## MgSc2Se4 (space group Fd-3m), antisite magnesium on the selenium sublattice
ML-DD-RSH-CAM results
remark: further charges may be stable
ε(0/+) − Ev: 2.35 eV

## Ce2ZrSe5 (space group Pnma), selenium-site magnesium
ML-DD-RSH-CAM results
remark: further charges may be stable
ε(0/+) − Ev: 1.48 eV

## alpha-CaF2, calcium-site lanthanum
ML-DFT (r2SCAN) results
remark: further charges may be stable
ε(0/+) − Ev: 8.23 eV

## CaSiO3 (space group P-1), silicon vacancy defect
ML-r²SCAN with HSE06 band edges results
remark: further charges may be stable
ε(0/+) − Ev: 1.55 eV